Approximate values from a learned model for possibly hypothetical materials.

A neutral S monovacancy in Am3 Ni1 S6 (No. 163) (in the sulfur-rich limit) was studied in ML-DFT (r2SCAN), where its formation energy before geometry optimization equals 2.44 eV.

A neutral Ca monovacancy in Au2 Ca1 Co1 (No. 225) (in the calcium-rich limit) was studied in ML-DFT (r2SCAN), where its formation energy before geometry optimization equals 2.64 eV.

Within ML-DFT (r2SCAN), a neutral Fe monovacancy in triiron phosphide (Fe<sub>3</sub>P) (No. 225) (in the iron-rich limit) is found to have a formation energy before geometry optimization of 0.76 eV.

Within ML-DFT (r2SCAN), a neutral N vacancy in MoHf3N2 (P63/mmc) (N-rich) is found to have a formation energy before geometry optimization of 4.17 eV.